1. MgGa6SiSb8(100) [F-43m, No. 216]: ML-r2SCAN ionization potential 4.6 eV
2. MgSe [P3221], (01-12) surface: ML-r²SCAN+rVV10 ionization potential 6.1 eV
3. Li5Mg10In4GaO20(101) [P21, No. 4]: ML-r²SCAN+rVV10 ionization potential 5.4 eV
4. Gd2Se3O12(100) [C2/c, No. 15]: ML-r2SCAN ionization potential 8.2 eV
5. yttrium sulfide(0001) [R-3c, No. 167]: ML-r2SCAN ionization potential 7.5 eV
6. Al2GeSe(110) [I-42d, No. 122]: ML-r²SCAN+rVV10 ionization potential 5.2 eV
7. Li2HgS2 (lithium mercury sulfide) [C2/m, No. 12], (20-1)-oriented surface: ML-r²SCAN+U ionization potential 5.7 eV
8. SrAl2GeO6 [C2/c], (001) surface: ML-r2SCAN ionization potential 6.1 eV
9. CaLi2O2 (calcium lithium oxide) [Pnma, No. 62], (121)-oriented surface: ML-r2SCAN ionization potential 4.1 eV
10. Na3Sr2GaAs2Te2(110) [Ibam, No. 72]: ML-r²SCAN+rVV10 ionization potential 3.3 eV
11. Ca2GaSnN3 (calcium gallium tin nitride) [Cmc21, No. 36], (100)-oriented surface: ML-r2SCAN ionization potential 3.7 eV
12. Ra3Ni2Te6 (radium nickel telluride) [R-3c, No. 167], (10-11)-oriented surface: ML-r2SCAN ionization potential 4.1 eV